{"compound": "MgTi4C5", "space_group": "C2/m", "method": "ML-r2SCAN+rVV10", "compression modulus [GPa]": 223}
{"compound": "O dissolved in Co at 500 K", "method": "ML-r²SCAN", "free energy of grain boundary segregation [eV]": -1.05}
{"compound": "GaSr2O6", "space_group": "P42/mnm", "system": "(201) surface", "method": "ML-RPBE", "H adsorption energy (RPBE) [eV]": -1.80}
{"compound": "MgIn2Te4", "space_group": "I-4", "system": "(101) surface", "method": "ML-BEEF-vdW, on RPBE's structures", "S adsorption energy (BEEF-vdW) [eV]": 0.03}
{"compound": "glassy Al20.2Si15Ti1.5O63.3", "method": "ML-r²SCAN", "remark": "a learned potential made the glass", "form. energy [eV/atom]": -3.02}
{"compound": "dialuminum tritelluride", "space_group": "#136", "method": "ML-r²SCAN", "total (electronic + ionic) dielectric constant": 8.6}
{"compound": "As2P2Se3S3", "space_group": "#43", "system": "(101) face", "method": "ML-r2SCAN+rVV10", "VBM depth below vacuum [eV]": 5.75}
{"compound": "largely disordered ReY on amorphous ZrO2", "method": "ML-r²SCAN", "remark": "a learned potential made the glass; this method failed a lab check", "effective work function (EWF) [eV]": 3.48}
{"compound": "glassy Si24.6Y11.5Al4.9O29.5N29.5", "method": "ML-r²SCAN", "remark": "a learned potential made the glass", "total dielectric constant (electronic + ionic)": 11.2}
{"compound": "AlAs1−xSbx (x = 0.875)/Si1−xGex (x = 0.15625) grown on Si(001)", "method": "ML-HSE06 with spin–orbit coupling", "remark": "this method failed a lab check", "conduction band step from the first layer to the second layer [eV]": 0.06}
{"compound": "Pb(001) on Zr-ended Zr2SnC(0001) (211 MAX structure)", "method": "ML-r2SCAN+rVV10", "remark": "this method failed a lab check", "interface separation energy [J m⁻²]": 2.57}
{"compound": "glassy Zr16.9Hf8.2Ba7.5Mg4.9O62.5", "method": "ML-r2SCAN+rVV10", "remark": "a learned potential made the glass", "Young's modulus [GPa]": 102}
{"compound": "ScSi3", "space_group": "#139", "system": "Si vacancy diffusion, path: the easiest", "method": "ML-r2SCAN on a learned potential's paths", "activation energy for migration [eV]": 0.57}
{"compound": "Cu4NaS4", "space_group": "#23", "method": "ML-r²SCAN", "estimated band-gap energy [eV]": 0.00}
{"compound": "Zr3Si2/Ge(111) interface", "method": "ML-r²SCAN", "interface energy [J m⁻²]": 0.43}
{"compound": "Sc8Ni2In", "space_group": "P63/mmc", "method": "ML-r²SCAN", "formation enthalpy [eV/atom]": -0.28}
{"compound": "amorphous Ir49La42Sc9 oxide", "method": "an ML model of a learned potential", "density ρ [g/cm^3]": 5.80}
{"compound": "Ga2ZnSiAs4", "space_group": "#121", "system": "missing Zn atom (v_Zn)", "method": "ML-r2SCAN with HSE06 band edges", "remark": "further charges may be stable", "(0/−1) charge transition level above the VBM [eV]": 0.09}
{"compound": "Al2O3 with a Ni3Os metal gate, with 4.5 O/nm² at the interface", "method": "ML-r²SCAN", "remark": "a learned potential made the glass", "rigid work of separation [J m⁻²]": 2.01}
{"compound": "NaVW2S6", "space_group": "P63/mcm", "method": "ML-r2SCAN+rVV10", "compression modulus [GPa]": 49.9}
{"compound": "Ca3Sn", "space_group": "Pm-3m", "method": "ML-r²SCAN", "compression modulus [GPa]": 32.4}
{"compound": "KLaO2(10-14) with a ThNi2(10-10) overlayer", "method": "ML-r2SCAN+rVV10", "remark": "this method failed a lab check", "work of separation per unit area [J m⁻²]": 1.61}
{"compound": "Ni4SiO6", "space_group": "#12", "method": "ML-r2SCAN+U", "estimated band-gap energy [eV]": 3.24}
{"compound": "largely disordered IrPb on amorphous HfSiO4", "method": "ML-r²SCAN", "remark": "a learned potential made the glass", "rigid work of separation [J m⁻²]": 0.38}